A fitted model's guesses for possibly hypothetical materials (not simulated directly).

At the ML-r²SCAN level, Sr2AgSn5 [#107] shows a shear modulus of 14.4 GPa.

According to ML-r2SCAN+U, Sr3Pb2O7 [#139] has a shear modulus of 55 GPa.